A fitted model's guesses for materials that may not exist.

crystal & symmetry & functional & adsorption energy of NH by RPBE [eV] \\
\hline
TiRh$_{2}$Zn(1 1 0) slab & Fm$\bar{3}$m, cubic & ML-RPBE & -0.23 \\